{"compound": "tetragonal In2MoO6", "space_group": "#136", "method": "ML-r2SCAN shifted to the HSE06 gap", "estimated optical absorption onset relative to E_g [eV]": 0.80}
{"compound": "cubic Ga6K2Sb4Sn7", "space_group": "#216", "method": "ML-r2SCAN+rVV10 shifted to the HSE06 gap", "estimated optical absorption onset relative to E_g [eV]": 0.15}
{"compound": "triclinic F20Mo3Zn", "space_group": "#2", "method": "ML-r2SCAN+U shifted to the HSE06 gap", "estimated optical absorption onset relative to E_g [eV]": 0.06}
{"compound": "tetragonal Po4Sn5Te", "space_group": "#95", "method": "ML-r2SCAN shifted to the HSE06 gap + spin-orbit coupling", "estimated optical absorption onset relative to E_g [eV]": 0.13}
{"compound": "orthorhombic AsBaNa", "space_group": "#62", "method": "ML-r2SCAN+rVV10 shifted to the HSE06 gap", "estimated optical absorption onset relative to E_g [eV]": 0.13}
{"compound": "trigonal CsFr3K2Sb2", "space_group": "#156", "method": "ML-r2SCAN+rVV10 shifted to the HSE06 gap", "estimated optical absorption onset relative to E_g [eV]": 0.31}
{"compound": "monoclinic C8H18N2NiS2", "space_group": "#7", "method": "ML-r2SCAN+rVV10 shifted to the HSE06 gap", "estimated optical absorption onset relative to E_g [eV]": 0.09}
{"compound": "monoclinic At5F6K6Nb", "space_group": "#8", "method": "ML-r2SCAN+rVV10 shifted to the HSE06 gap", "estimated optical absorption onset relative to E_g [eV]": 0.10}
{"compound": "cubic H3LiRa", "space_group": "#230", "method": "ML-r2SCAN shifted to the HSE06 gap", "estimated optical absorption onset relative to E_g [eV]": 0.61}
{"compound": "triclinic BiLi3O3", "space_group": "#2", "method": "ML-r2SCAN shifted to the HSE06 gap", "estimated optical absorption onset relative to E_g [eV]": 0.17}
{"compound": "orthorhombic F2OTe", "space_group": "#29", "method": "ML-r2SCAN shifted to the HSE06 gap", "estimated optical absorption onset relative to E_g [eV]": 0.12}
{"compound": "orthorhombic BaClMnO2", "space_group": "#63", "method": "ML-r2SCAN+U+rVV10 shifted to the HSE06 gap", "estimated optical absorption onset relative to E_g [eV]": 0.24}
{"compound": "cubic Cl6EuFr2Na", "space_group": "#225", "method": "ML-r2SCAN+rVV10 shifted to the HSE06 gap", "estimated optical absorption onset relative to E_g [eV]": 0.07}
{"compound": "triclinic CoH18N2O12P2S2", "space_group": "#1", "method": "ML-r2SCAN+U+rVV10 shifted to the HSE06 gap", "estimated optical absorption onset relative to E_g [eV]": 1.09}
{"compound": "orthorhombic Br3ClPb2", "space_group": "#64", "method": "ML-r2SCAN shifted to the HSE06 gap + spin-orbit coupling", "estimated optical absorption onset relative to E_g [eV]": 0.17}
{"compound": "Mg3SrCl4F4", "space_group": "P4mm", "method": "ML-r2SCAN shifted to the HSE06 gap", "estimated optical absorption onset relative to E_g [eV]": 0.21}
{"compound": "monoclinic AcTe3Tm", "space_group": "#11", "method": "ML-r2SCAN shifted to the HSE06 gap", "remark": "4f levels left out", "estimated optical absorption onset relative to E_g [eV]": 0.90}
{"compound": "orthorhombic Cu2In2Se13TeY4", "space_group": "#63", "method": "ML-r2SCAN+rVV10 shifted to the HSE06 gap", "estimated optical absorption onset relative to E_g [eV]": 0.21}
{"compound": "hexagonal In8La4O36Pt9", "space_group": "#187", "method": "ML-r2SCAN shifted to the HSE06 gap", "estimated optical absorption onset relative to E_g [eV]": 0.43}
{"compound": "tetragonal Bi4O15RaTi4", "space_group": "#114", "method": "ML-r2SCAN shifted to the HSE06 gap", "estimated optical absorption onset relative to E_g [eV]": 0.58}
{"compound": "trigonal CoFeO6Sc2", "space_group": "#156", "method": "ML-r2SCAN+U shifted to the HSE06 gap", "estimated optical absorption onset relative to E_g [eV]": 0.14}
{"compound": "monoclinic As2BBaKO8", "space_group": "#9", "method": "ML-r2SCAN shifted to the HSE06 gap", "estimated optical absorption onset relative to E_g [eV]": 0.50}
{"compound": "orthorhombic CsMgTbTe3", "space_group": "#63", "method": "ML-r2SCAN+rVV10 shifted to the HSE06 gap", "remark": "4f levels left out", "estimated optical absorption onset relative to E_g [eV]": 0.22}
{"compound": "monoclinic LaN3O2P2", "space_group": "#14", "method": "ML-r2SCAN shifted to the HSE06 gap", "estimated optical absorption onset relative to E_g [eV]": 0.15}